Machine-learning estimates, not calculations

According to surrogate HSE06, Ca on Al's site next to Zn on Al's site in zinc-blende AlAs [F-43m] (remark: shallow levels aren't counted) has a charge transition level (-1/-2) below the conduction band minimum of 1.38 eV.

At the ML-estimated HSE06 level, a complex of B at a Ga site and a F_i interstitial in zinc-blende GaAs shows a complex binding energy for total charge +1 of 0.27 eV.